ML estimates for known or invented materials (not first-principles results).

crystal; theory; Schottky barrier Φ_n [eV]
Sb(0001)/Sn-terminated orthorhombic perovskite-type SrSnO₃(010); ML-r2SCAN+rVV10 with HSE06 band edges; 1.05